Estimated by a model fitted to DFT

Formula; Theory; Work of separation [J/m²]
film of ErAuSn(110) on RbI(110); surrogate r2SCAN+rVV10; 0.54